* HfNi$_2$Co (P4/mmm): ML-r²SCAN lowest free-carrier plasma energy 3.20 eV